# Surrogate-model predictions (not first-principles results)

ML-r2SCAN gives Bi2Rh2VZr in #6 an average electron effective mass of 1.5 m₀.